Estimated by a model fitted to DFT

m-hafnium oxide, complex of interstitial oxygen and oxygen-site bromine | surrogate HSE06 hybrid DFT (remark: shallow levels aren't counted) | transition level (+5/+3) below E_c: 5.31 eV